rhombohedral Ga₄Si₃N₈ (#160) | ML-HSE06 hybrid DFT | formation enthalpy: -0.7 eV per atom
CsTl (Fddd), Tl vacancy, in the growth that favours it most | ML-r²SCAN with HSE06 band edges (remark: further charges may be stable) | formation energy with the Fermi level at midgap: 0.5 eV
triclinic V₂Co₂MgO₈ (#2), at a temperature of 300 K | ML-r²SCAN+U | isotopically pure κph: 6 W m⁻¹ K⁻¹
orthorhombic Cr₄Hf₂Ge₅ (#72) | ML-r2SCAN meta-GGA | formation enthalpy: -0.3 eV per atom
trigonal Dy₂O₃ (#164), Zr_Dy | ML-HSE06 hybrid DFT (remark: further charges may be stable; 4f levels left out) | ε(+/0) − Ev: 5.0 eV
Au alloyed with Al (T = 600 K) | ML-r2SCAN meta-GGA | free energy of grain boundary segregation: -0.3 eV
amorphous Si65Mg24Sc11 oxide | an ML model of a learned potential | density: 2.5 g/cc
tetragonal Al₆Pd₃Fe₂Y (#99) | ML-r2SCAN meta-GGA | bulk modulus B: 120 GPa
RuTiP (Pnma) | ML-r2SCAN meta-GGA (remark: without LO-TO splitting) | highest phonon wavenumber at q = 0 (without LO–TO splitting): 409 cm^-1
amorphous Al1O0.91N0.39 on 4H-SiC | ML-r²SCAN with hybrid band edges (remark: a learned potential made the glass; this method failed a lab check) | conduction band offset (barrier for electrons): 0.6 eV
a-Fe₇₄B₃P₁₅C₈ | ML-r2SCAN meta-GGA (remark: a learned potential made the glass) | formation energy per atom (E_form): 0.0 eV per atom
monoclinic Mo₂Zn₃O₉ (#11), Hᵢ | an ML model of the study of a defect (r²SCAN, against HSE06's band edges, with one trapped carrier's self-interaction removed) (remark: further charges may be stable) | ΔHf of the defect at EF = E_VBM + Eg/2 in its most favorable growth limit: 0.5 eV
K(110) on SnO2(101) (rutile structure) | ML-r²SCAN+rVV10 (remark: this method failed a lab check) | work of separation W_sep: 1.6 J/m2
TiBe4C3 (R-3m), (0001) surface | ML-r2SCAN meta-GGA | surface energy: 1.5 J/m2
tetragonal Ni₄MoAs₂ (#136) | ML-r2SCAN meta-GGA | plasma frequency: 2.8 eV
ZnSe₁₋ₓTeₓ (x = 0.3125)/Si heterostructure, coherently strained to (110)-oriented In₀.₁₂₅Ga₀.₈₇₅As | ML-HSE06 + spin-orbit coupling (remark: this method failed a lab check) | VBM of ZnSe₀.₆₈₇₅Te₀.₃₁₂₅ relative to Si: -0.4 eV